ordered Hg$_{0.8}$Cd$_{0.2}$Te(1 1 0) slab in I$\bar{4}$, no. 82 by ML-r²SCAN → adsorption energy of O by r2SCAN 2.0 eV